Formula & Symmetry & Functional & Result \\
\hline
Sr2Y2NiSb2S10 & P1 & ML-r²SCAN+rVV10 & predicted direct gap Eg^dir 0.82 eV \\
La2O2Se & P63/mmc & ML-DFT-r2SCAN & longitudinal wave speed cL 5.10 km s⁻¹ \\
Ba2CoPtGe4 & Amm2 & ML-DFT-r2SCAN & second-order elastic constant C13 41 GPa \\
MnS2 & Pa-3 & ML-r²SCAN+rVV10 and r²SCAN & electron-polaron mass m_pol 1.47 m_0 \\